Formula & Symmetry & Theory & Cohesive energy [eV per atom] \\
\hline
Cu2CdSiSe4 & Pmn21 & ML-r2SCAN+rVV10 & 3.60 \\
Zr2Cr3CoGe4 & C222, no. 21 & ML-r2SCAN & 4.54 \\